Machine-learning estimates, not calculations

ML-HSE06 run on bixbyite indium oxide, zirconium hopping between interstitial positions, doubly positive finished: migration barrier = 1.88 eV
ML-predicted r²SCAN run on diamond-cubic germanium, manganese hopping between interstitial positions, singly positive finished: migration barrier = 0.35 eV
estimated r²SCAN run on monoclinic zirconia, diffusion of the Be_Zr-Va_Zr complex, net charge -6 finished: migration barrier = 1.88 eV
ML-predicted HSE06 run on BN (F-43m), Ge migration by the vacancy mechanism, zinc-blende, on B's site, paired with a vacancy of B, charge -2 finished: migration barrier = 3.63 eV
ML-r²SCAN run on SiC (F-43m), S migration by the interstitial mechanism, 3C, charge -2 finished: migration barrier = 1.81 eV
ML-estimated r²SCAN run on wurtzite beryllium oxide, germanium hopping between interstitial positions, doubly positive finished: migration barrier = 1.64 eV
surrogate r²SCAN run on La2O3 (P-3m1), I migration by the interstitial mechanism, hexagonal, charge +1 finished: migration barrier = 0.94 eV
surrogate HSE06 run on diamond-cubic carbon, silver hopping between interstitial positions, net charge 0 finished: migration barrier = 1.86 eV
surrogate r²SCAN run on InP (F-43m), I migration by the interstitial mechanism, zinc-blende, charge -1 finished: migration barrier = 0.93 eV
ML-r²SCAN run on garnet YAG, tungsten hopping between interstitial positions, triply positive finished: migration barrier = 1.56 eV
ML-estimated r²SCAN run on wurtzite aluminum nitride, titanium hopping between interstitial positions, singly positive finished: migration barrier = 2.18 eV
surrogate HSE06 run on zinc-blende ZnTe, diffusion of the Lu_Zn-Va_Zn complex, singly negative finished: migration barrier = 1.49 eV
ML-HSE06 run on rutile titanium dioxide, platinum hopping between interstitial positions, net charge +4 finished: migration barrier = 1.85 eV
surrogate r²SCAN run on rutile tin dioxide, germanium hopping between interstitial positions, net charge +4 finished: migration barrier = 0.59 eV
estimated r²SCAN run on β-gallium oxide, palladium hopping between interstitial positions, singly positive finished: migration barrier = 0.34 eV
ML-r²SCAN run on corundum alumina, germanium hopping between interstitial positions, doubly positive finished: migration barrier = 2.43 eV
estimated r²SCAN run on zinc-blende cadmium telluride, diffusion of the Zr_Cd-Va_Cd complex, net charge 0 finished: migration barrier = 1.26 eV
ML-estimated r²SCAN run on rhombohedral yttrium oxyfluoride, chromium hopping between interstitial positions, triply positive finished: migration barrier = 1.77 eV
ML-HSE06 run on α-quartz germanium dioxide, diffusion of the Se_O-Va_O complex, doubly positive finished: migration barrier = 2.99 eV
ML-estimated r²SCAN run on TiSi2 (Fddd), Mg migration by the vacancy mechanism, C54, on Ti's site, paired with a vacancy of Ti finished: migration barrier = 3.85 eV
ML-HSE06 run on orthorhombic disilicon dinitride oxide, tungsten hopping between interstitial positions, singly positive finished: migration barrier = 0.82 eV